All values below are estimates from a machine-learned model of what the named method would give, not calculations or measurements. Some random noise has been added.

The estimated HSE06 value of the binding energy (cost of moving the two defects far apart, all species neutral) for the Li interstitial next to a single Zr atom replacing Si in Si (Fd-3m) is 0.6 eV.
With estimated r2SCAN, the interface segregation energy (referenced to the dopant inside the semiconductor, negative if the best interface site attracts it) for Sb on the Si sublattice at the Ni3Ge/Si(111) interface (remark: an idealized interface) is about -0.6 eV.
The predicted pair binding energy (neutral charge states, negative if unbound) for the nearest-neighbour pair of interstitial Na and an extra Zr atom between lattice sites in rhombohedral LaAlO3, using estimated HSE06, is 0.7 eV.
The estimated HSE06 data give the pair binding strength (energy by which the neutral pair lies below its separate neutral constituents) for In2O3 containing Br at a site normally held by O and the Cu interstitial as nearest neighbours as -0.8 eV.
For Cr(110) on antifluorite-type Na2O(111) with N at a dose of 7.7e14 cm^-2 where the two meet (remark: not checked against measurements), the relaxed work of adhesion at the estimated r2SCAN level of theory is 0.2 J/m2.
Within estimated r2SCAN, the work of separation (relaxed, with the impurity staying on whichever surface gives the lower energy) for the Sn(100)/NbO(110) (niobium monoxide structure) stack with Cr at 0.56 monolayer coverage between the layers (remark: not checked against measurements) comes to about 2.26 J/m².
What does estimated HSE06 give for the incremental binding energy (separate cluster and interstitial minus the combined complex, all neutral) of an interstitial Co atom trapped by a complex of one vacancy and three S on adjoining lattice sites in Ge (Fd-3m)? 2.0 eV.
In this work, the pair dissociation energy (energy needed to split the neutral pair into isolated neutral defects) for hexagonal La2O3 containing one N atom in place of a host O atom and an extra Zr atom between lattice sites as nearest neighbours at the estimated HSE06 level is about 4.1 eV.
We consider one Ni atom in an interstitial position at the Cd/Ge(001) interface (remark: an idealized interface), for which the estimated r2SCAN dopant segregation energy is -1.39 eV.
Using estimated r2SCAN, we find that the best-site segregation energy for a single F interstitial at the boundary between Ge(111) and a film of YIn3 (remark: an idealized interface) is about -2.8 eV.
Using estimated r2SCAN+rVV10, we find that the impurity-modified work of separation for a film of Pt(111) on rock salt-type VN(001) with N at 4.3 atoms per nm² at the interface (remark: this method has passed no lab check, and failed one on pairs that react) is 1.98 J/m².
In estimated r2SCAN+rVV10, the relaxed separation work (lower of the values for leaving the impurity on the film or on the substrate) associated with the Rh(111)-on-Si3N4(0001) (α-silicon nitride structure) interface carrying 0.44 ML of Cl (remark: this method failed its lab check) is 0.5 J/m².
For reference, the estimated HSE06 neutral binding energy (referenced to the two isolated neutral defects, positive if pairing is favoured) for C at a site normally held by N immediately neighbouring the P_N substitutional defect in orthorhombic Si2N2O is 0.87 eV.
